Machine-learning estimates, not calculations

surrogate HSE06 run on gallium(III) nitride, hafnium–gallium complex (Hf_Ga–Gaᵢ) (remark: shallow levels aren't counted) finished: (+2/0) defect level below the bottom of the conduction band = 0.37 eV
ML-estimated HSE06 run on anatase titania, beryllium–nitrogen complex (Beᵢ–Nᵢ) finished: binding energy of the complex for Beᵢ⁺² + Nᵢ⁺⁴ -> (Beᵢ-Nᵢ)⁺⁶ (energy released on pairing) = -0.59 eV